ML-r²SCAN+rVV10 gives GeV3OS4 (space group Pbam) a C11 of 137 GPa.